Rough figures, taken from calculations and perturbed at random

Crystal	Space group	Case	Functional	Remark	Result
rutile GeO2	P42/mnm	N_O-H_i pair	approximate HSE06	-	CBM-referenced depth of ε(+1/0) 2.8 eV
bulk hexagonal BN	-	C_N-V_N pair	approximate HSE06	C_N–v_N(0) has rearranged away from the named sites	depth of the +1/0 level below the CBM 4.93 eV
α-quartz SiO2	P3221	first-neighbour pair formed by one Al atom in place of a host Si atom and interstitial Cu	approximate HSE06	the host may rearrange around Al_Si–Cu_i(-2)	E_C − ε(0/-2) 0.76 eV
hafnon, HfSiO4	-	La on Hf's site	approximate HSE06	-	energy of the +1/0 transition below the conduction band bottom 6.92 eV
diamond	-	Mg on the C sublattice and substitutional N on the C site side by side	approximate HSE06	-	transition level below conduction band (0/-1) 2.92 eV
wurtzite AlN	P63mc	Hf-on-Al substitution next to the Be_Al substitutional defect	approximate HSE06	at or just beyond a band edge in HSE06	energy of the -1/-2 transition below the conduction band bottom -0.81 eV